Machine-learning estimates, not calculations

At the ML-r2SCAN+rVV10 level, Im-3m W(110) on P4/mmm MnPd(110) shows a work per unit area to separate the interface into two free surfaces of 4.19 J/m².
At the ML-r2SCAN+rVV10 level, tetragonal WO3(001) on top of orthorhombic PdS2(001) shows a work per unit area to separate the interface into two free surfaces of 0.3 J/m².
At the ML-r2SCAN+rVV10 level, Im-3m Nb(110) on P-3m1 La2O3(0001) (remark: this method failed a lab check: work of separation) shows a work per unit area to separate the interface into two free surfaces of 1.59 J/m².
At the ML-r2SCAN+rVV10 level, cubic RuAl(110) on top of bcc Li(110) shows a work per unit area to separate the interface into two free surfaces of 2.31 J/m².
At the ML-r2SCAN+rVV10 level, Cmc21 MoP2(010) on P42/mnm IrO2(110) shows a work per unit area to separate the interface into two free surfaces of 2.34 J/m².
According to ML-r2SCAN+rVV10, rock-salt MgO(100) on top of marcasite-type OsSb2(101) has a work per unit area to separate the interface into two free surfaces of 0.64 J/m².
According to ML-r2SCAN+rVV10, cubic ZrIr3(110) on top of hexagonal LiO(11-20) (remark: this method failed a lab check: work of separation) has a work per unit area to separate the interface into two free surfaces of 4.66 J/m².
According to ML-r2SCAN+rVV10, tetragonal TiAl(101) on top of hexagonal MoN(11-20) has a work per unit area to separate the interface into two free surfaces of 4.86 J/m².
According to ML-r2SCAN+rVV10, orthorhombic Co2Si(101) on top of tetragonal Ta2B(101) has a work per unit area to separate the interface into two free surfaces of 5.36 J/m².
According to ML-r2SCAN+rVV10, Al3Sc(111)/Al-ended Ti2AlN(0001) (remark: this method has passed no lab check, and failed one on pairs that react) has a reversible work per unit area to separate the interface into two free surfaces of 2.4 J/m².
According to ML-r2SCAN+rVV10, Pm-3n Mo3Si(110) on Fd-3m Ti2C(110) has a work per unit area to separate the interface into two free surfaces of 4.28 J/m².
At the ML-r2SCAN+rVV10 level, hexagonal Ni3N(10-11) on top of tetragonal FePt(101) shows a work per unit area to separate the interface into two free surfaces of 3.57 J/m².
At the ML-r2SCAN+rVV10 level, tetragonal Ba2OTe(001) on top of tetragonal BaCu2O2(001) shows a work per unit area to separate the interface into two free surfaces of 0.7 J/m².
According to ML-r2SCAN+rVV10, cubic ThN(111) on top of fcc Al(100) has a work per unit area to separate the interface into two free surfaces of 2.73 J/m².
According to ML-r2SCAN+rVV10, hexagonal LaGa2(10-12) on top of cubic GeTe(110) (remark: this method failed a lab check: work of separation) has a work per unit area to separate the interface into two free surfaces of 1.57 J/m².
At the ML-r2SCAN+rVV10 level, R-3m PtCoO2(01-12) on Fd-3m LaMg2(110) shows a work per unit area to separate the interface into two free surfaces of 3.14 J/m².